Estimates, from a fitted model

# ML-estimated formation enthalpy [eV/atom]; ML-estimated atomic volume [Å³]
NSi -1.19 12.03
intermetallic CoRh3 0.01 13.24
calcium nitride (CaN) -0.83 17.34
Fe3Si4Ni2O13 -2.37 10.45
rubidium dibromoiodide (R-3m, rhombohedral) -1.12 37.9
sodium lanthanum iodide (NaLaI4) -1.62 40.7
tin hydride (SnH) 0.15 20.6
WSeO5 -1.60 14.13